All results below come from a machine-learned surrogate that estimates what the named method would give; none is a calculation or measurement. Some random noise has been added.

Turning to interstitial sodium located at the Si(111)/TiAl boundary (remark: an idealized interface), the ML-estimated DFT (r2SCAN) energy of segregation (dopant at the optimal interface site minus dopant in the semiconductor) amounts to -1.5 eV.
Evaluating the bulk-to-interface transfer energy (dopant energy at the best interface site minus that in the semiconductor) for an extra nitrogen atom between lattice sites where ScNi2Ga meets Si(110) (remark: an idealized interface) with ML-estimated DFT (r2SCAN) gives about -2.0 eV.
For an interstitial aluminum atom placed at the Pd (fcc)-on-Si(100) interface (remark: an idealized interface), we find the ML-estimated DFT (r2SCAN) solute segregation energy (energy with the dopant at its preferred interface site less that with it in the semiconductor) to be -3.93 eV.
Using ML-estimated DFT (r2SCAN), we find that the segregation energy (minimum dopant energy over interface sites minus its energy within the semiconductor) for the chromium interstitial at the junction of Sr (fcc) and Si(110) (remark: an idealized interface) is -1.5 eV.
What does ML-estimated DFT (r2SCAN) give for the dopant segregation energy (best interface site relative to the semiconductor interior, negative if the interface is preferred) of the Be_Ge substitutional defect at the boundary between Ge(100) and a film of ErSi (CrB type) (remark: an idealized interface)? -1.33 eV.
The dopant segregation energy (positive if the dopant prefers the semiconductor interior to every interface site) for the BaSi (relaxed from COD 2311051)/Si(100) heterointerface hosting tellurium substituting for Si (remark: an idealized interface), according to ML-estimated DFT (r2SCAN), is -3.42 eV.
The ML-estimated DFT (r2SCAN) segregation energy per atom (most stable interface position minus a position inside the semiconductor) for antimony substituting for Ge where Tl meets Ge(110) (remark: an idealized interface) is about -1.3 eV.
If you need the segregation energy (negative when the best interface site is more stable than a site inside the semiconductor) for interstitial tungsten at the interface of Si(100) with an overlayer of WNi4 (remark: an idealized interface), ML-estimated DFT (r2SCAN) gives about -1.92 eV.
The predicted solute segregation energy (energy with the dopant at its preferred interface site less that with it in the semiconductor) for ScSi on Ge(100) with antimony at a site normally held by Ge at the interface (remark: an idealized interface), using ML-estimated DFT (r2SCAN), is -0.9 eV.
Using ML-estimated DFT (r2SCAN), we find that the solute segregation energy (energy with the dopant at its preferred interface site less that with it in the semiconductor) for a substitutional nitrogen atom at the plane of contact between Au2Ga and Si(100) (remark: an idealized interface) is -1.32 eV.
We consider a substitutional gallium atom at the interface of Pt2Si on Si(111) (remark: an idealized interface), for which the ML-estimated DFT (r2SCAN) segregation energy per atom (most stable interface position minus a position inside the semiconductor) is 0.09 eV.
Question: For the oxygen interstitial at the Si(100) face beneath a layer of NiGe (remark: an idealized interface), what is the segregation energy (best interface site versus semiconductor bulk, negative values favour pile-up) in ML-estimated DFT (r2SCAN)? Answer: about -0.34 eV.
Estimated bulk-to-interface transfer energy (dopant energy at the best interface site minus that in the semiconductor) for interstitial boron at the interface that Si(110) forms with TiAl (remark: an idealized interface) (ML-estimated DFT (r2SCAN)): -3.8 eV.
For the segregation energy (final minus initial energy as the dopant leaves the semiconductor interior for the best interface site) for the gallium-on-Si substitution located at the SiGe(100)/AuGa2 boundary (remark: an idealized interface), the ML-estimated DFT (r2SCAN) value is -0.3 eV.
For the segregation energy (dopant energy at the best interface site minus that inside the semiconductor) of one niobium atom in an interstitial position at the interface that Ge(110) forms with NiSi2 (remark: an idealized interface), ML-estimated DFT (r2SCAN) yields -3.4 eV.
